Machine-learning estimates, not calculations

We ran ML-r²SCAN+rVV10 on hexagonal SrAg5(10-10) on top of cubic HoTl(110) and found that its work of interfacial separation is 1.83 J/m^2.

We ran ML-r²SCAN+rVV10 on tetragonal Ti5Te4(100) on top of cubic YB12(110) and found that its work of interfacial separation is 1.27 J/m^2.

We ran ML-r²SCAN+rVV10 on Fm-3m ThSe(100) on I4/mmm In(101) and found that its work of interfacial separation is 1.29 J/m^2.

We ran ML-r²SCAN+rVV10 on cubic TmTl(100) on top of monoclinic NdSe2(100) (remark: this method failed a lab check: work of separation) and found that its work of interfacial separation is 1.97 J/m^2.

We ran ML-r²SCAN+rVV10 on Cmcm NiB(010) on R-3m Ba3V2O8(0001) (remark: this method failed a lab check: work of separation) and found that its work of interfacial separation is 0.41 J/m^2.

We ran ML-r²SCAN+rVV10 on Fm-3m InTe(110) on Pm-3m TmAu(111) and found that its work of interfacial separation is 1.97 J/m^2.

We ran ML-r²SCAN+rVV10 on tetragonal InBi(001) on top of hexagonal Zr2InN(10-10) and found that its work of interfacial separation is 1.2 J/m^2.

When cubic Ac(111) on top of trigonal Li2CeN2(0001) is calculated with ML-r²SCAN+rVV10 (remark: this method failed a lab check: work of separation), the work of interfacial separation is 0.47 J/m^2.

When hexagonal Ti2GaN(0001) on top of hexagonal TiB2(0001) is calculated with ML-r²SCAN+rVV10, the work of interfacial separation is 8.38 J/m^2.

When orthorhombic Pd3S(001) on top of cubic Cs2TeCl6(110) is calculated with ML-r²SCAN+rVV10 (remark: this method failed a lab check: work of separation), the work of interfacial separation is 0.4 J/m^2.

When tetragonal TiAl3(112) on top of cubic SiGe(110) is calculated with ML-r²SCAN+rVV10 (remark: this method failed a lab check: work of separation), the work of interfacial separation is 2.42 J/m^2.

When cubic NdZn(100) on top of tetragonal TiAl3(112) is calculated with ML-r²SCAN+rVV10, the work of interfacial separation is 2.57 J/m^2.

When cubic PbS(111) on top of cubic BeSe(111)A is calculated with ML-r²SCAN+rVV10, the work of interfacial separation is 0.45 J/m^2.

When cubic TbHg(111) on top of tetragonal W2B(101) is calculated with ML-r²SCAN+rVV10, the work of interfacial separation is 3.52 J/m^2.

When orthorhombic HfSi(001) on top of tetragonal Ir3Si(101) is calculated with ML-r²SCAN+rVV10, the work of interfacial separation is 3.95 J/m^2.

We ran ML-r²SCAN+rVV10 on tetragonal CuAlS2(101) on top of orthorhombic SiS2(010) and found that its work of interfacial separation is 0.35 J/m^2.